These calculated values have been blurred a little, so none is exact.

For reference, the approximate HSE06 hybrid DFT binding energy (positive if they attract) (Fermi level at mid-gap) for the Al–vacancy complex (AlMg–VO) in magnesia (MgO) is about -0.47 eV.
What does approximate HSE06 hybrid DFT give for the binding energy (positive if they attract) (Te_Si(0) + Cl_i(+1) → Te_Si–Cl_i(+1)) of Te on Si's site next to interstitial Cl in diamond cubic Si (Fd-3m)? 1.09 eV.
For a system consisting of the W–vacancy complex (WMo–VMo) in 2H-molybdenum(IV) sulfide (remark: W_Mo–v_Mo(-3) may not be converged; v_Mo(-3) may not be converged), the approximate HSE06 hybrid DFT binding energy (positive if they attract) (Fermi level at the conduction band's bottom) is -0.10 eV.
Evaluating the binding energy (positive if they attract) (Fermi level at the valence band's top) for the B–Mg complex (BN–MgB) in h-boron nitride (remark: B_N–Mg_B(+3) may not be converged; B_N(+1) may not be converged) with approximate HSE06 hybrid DFT gives about 7.35 eV.
In approximate HSE06 hybrid DFT, the binding energy (positive if they attract) (v_O(-2) + v_O(-1) → v_O–v_O(-3)) associated with an oxygen divacancy (VO–VO) in hafnium orthosilicate (HfSiO4) (I41/amd) is 0.55 eV.
Using approximate HSE06 hybrid DFT, we find that the binding energy (positive if they attract) (v_O(+2) + v_Si(0) → v_O–v_Si(+2)) for an oxygen–silicon divacancy (VO–VSi) in zirconium orthosilicate (ZrSiO4) (I41/amd) (remark: v_O–v_Si(+2) can rearrange into a lower defect; the host may rearrange around v_O–v_Si(+2); v_O–v_Si can rearrange into a lower defect; v_Si(0) can rearrange into a lower defect; the host may rearrange around v_Si(0); v_Si can rearrange into a lower defect) is about 2.94 eV.
Result for the B–F complex (BSi–FO) in zircon-type hafnium orthosilicate (remark: the host may rearrange around F_O(-1)), approximate r2SCAN meta-GGA level, binding energy (positive if they attract) (B_Si(-1) + F_O(-1) → B_Si–F_O(-2)): -0.4 eV.
When the W–O complex (W_Hf–O_i) in ordered Hf0.5Zr0.5O2 (Pc, ordered alloy) is treated with approximate PBE0, the binding energy (positive if they attract) (W_Hf(0) + O_i(-2) → W_Hf–O_i(-2)) is 0.31 eV.
The approximate r2SCAN meta-GGA number for the binding energy (positive if they attract) (Mg_Ga(-1) + Mg_Ga(-1) → Mg_Ga–Mg_Ga(-2)) of the Mg–Mg complex (MgGa–MgGa) in β-gallia is about -0.71 eV.
For the Te–Te complex (TeP–TeP) in gallium(III) phosphide (GaP), we find the approximate HSE06 hybrid DFT binding energy (positive if they attract) (Fermi level at mid-gap) to be -0.46 eV.
For the N–F complex (N_C–F_i) in 4H-carborundum (P63mc), the approximate HSE06 hybrid DFT binding energy (positive if they attract) (Fermi level at the valence band's top) is about -0.2 eV.
